Ru7B3 (11-20) (P63mc)/strontium peroxide (001) (I4/mmm) Schottky contact
functional: ML-r2SCAN+rVV10 with HSE06 band edges
remark: this method failed a lab check
n-type Schottky barrier: 3.39 eV

VRh3 (110) (Pm-3m)/magnesium bromide (0001) (P-3m1) Schottky contact
functional: ML-r2SCAN+rVV10 with HSE06 band edges
remark: this method failed a lab check
n-type Schottky barrier: 0.97 eV

platinum diselenide (0001) (P-3m1)/BiGaO3 (001) (Pcca) Schottky contact
functional: ML-r2SCAN+rVV10 with HSE06 band edges
remark: this method failed a lab check
n-type Schottky barrier: 0.83 eV

niobium phosphide (101) (I41md)/barium orthovanadate (01-12) (R-3m) Schottky contact
functional: ML-r2SCAN+rVV10 with HSE06 band edges
remark: this method failed a lab check
n-type Schottky barrier: 1.12 eV